Estimated by a model fitted to DFT

We ran ML-estimated HSE06 on Fe substituting for Hf and the Ga_Si substitutional defect side by side in zircon-type HfSiO4 and found that its binding energy in the neutral charge state is 0.77 eV.

When an Al atom occupying a Hf site paired with a Na interstitial in monoclinic HfO2 (space group P21/c) is calculated with surrogate HSE06, the binding energy (positive if they attract) (Fermi level at the host's own trapped hole's level) is 0.47 eV.

When the Be_Al-Cu_i pair in alpha-Al2O3 is calculated with ML-predicted HSE06, the complex binding energy for total charge -2 is 0.29 eV.

We ran surrogate HSE06 on an interstitial Mn atom with the Mg_Zn substitutional defect as its nearest neighbour in wurtzite ZnO (remark: shallow levels aren't counted) and found that its energy of the +2/+1 transition above the valence band top is 1.61 eV.

When a Ni interstitial beside B on the Si site in zinc-blende SiGe (an ordered alloy) is calculated with ML-estimated HSE06, the energy gain upon B_Si(-1) + Ni_i(+1) + h⁺ → B_Si–Ni_i(+1) is 0.56 eV.

When the +2 state of Si-site Re with an adjacent Si vacancy in silicon is calculated with estimated r2SCAN, the migration barrier is 1.96 eV.

We ran surrogate HSE06 on a nearest-neighbor pair of a Mn_i interstitial and an extra, interstitial copper atom in 4H-SiC (remark: shallow levels aren't counted) and found that its transition level for +3/+2 relative to the VBM is 0.42 eV.

We ran ML-estimated HSE06 on substitutional Zr on the Si sublattice next to a H atom at an interstitial site in β-Si3N4 (space group P63/m) and found that its Fermi-level-dependent binding energy at mid-gap is 0.31 eV.